# Neural-network predictions for possibly hypothetical materials (not calculations)

We ran ML-r2SCANh on La4Sc2O9 (P-1) and found that its low-frequency dielectric constant is 23.
When Si16C15O (Pm) is calculated with ML-r2SCAN and HSE06, the low-frequency dielectric constant is 10.
When Zn2TiGeO6 (R3) is calculated with ML-r²SCAN, the low-frequency dielectric constant is 27.
We ran ML-r²SCAN on Ca3N2 (R32) and found that its low-frequency dielectric constant is 16.
When RbScF4 (Pbcm) is calculated with ML-r2SCAN+U and HSE06, the low-frequency dielectric constant is 8.
When Y4Zr3O12 (P1) is calculated with ML-r²SCAN, the low-frequency dielectric constant is 20.
When SrCaMnTiO6 (Pc) is calculated with ML-r²SCAN, the low-frequency dielectric constant is 57.
When Ag2GeSeS2 (Cc) is calculated with ML-r²SCAN, the low-frequency dielectric constant is 11.
When ordered AlAs0.5P0.5 (P2_1/c) is calculated with ML-r2SCAN and r2SCAN+rVV10, the low-frequency dielectric constant is 10.
When Sb2Te3 (P6_3mc) is calculated with ML-r²SCAN, the low-frequency dielectric constant is 121.
When Pb2Ti5O12 (P21/m) is calculated with ML-r2SCAN+U, with HSE06's ε∞, the low-frequency dielectric constant is 43.
We ran ML-r2SCAN+U and HSE06 on ordered Ta0.5Nb0.5VO3 (R3) and found that its low-frequency dielectric constant is 18.
When TiMn2NbAlV4O14 (P-1) is calculated with ML-PBEsol+U, the low-frequency dielectric constant is 25.
We ran ML-r2SCANh on K2O2 (P6_3/mmc) and found that its low-frequency dielectric constant is 6.0.
When Ba3Zr2Se7 (Imm2) is calculated with ML-r2SCAN and r2SCAN+rVV10, the low-frequency dielectric constant is 45.
When Ra3Ac2La2O9 (R3) is calculated with ML-r²SCAN, the low-frequency dielectric constant is 31.